Estimates, from a fitted model

# ML-estimated index of refraction; ML-estimated enthalpy of formation [eV atom⁻¹]; ML-estimated energy gap [eV]
TeH8N2F6 is 1.53 -1.04 4.61
Cs2Co2Te3O12 is 1.81 -1.43 2.65
AgBaCl3(Rb2O)2 is 1.67 -1.94 3.34
Li20Hf3V2N14 is 2.32 -1.00 2.62
H4N2S4SiW (No. 13) is 2.21 -0.52 2.21
K2LaH4ClO4 is 1.60 -1.98 5.80
Ca2BaGe2O7 is 1.75 -2.78 5.03
FeH6NO6P2 is 1.61 -1.38 3.31